Q: What does ML-r2SCAN+rVV10 with HSE06 band edges give for Nb(110) on SnO(001) (litharge structure)?
A: The n-type Schottky barrier height is -0.16 eV.

Task: estimate the ML-r2SCAN+U result for CuRh2(As2O7)2 (#14) (remark: without LO-TO splitting).
Answer: top zone-centre optical mode 911 cm-1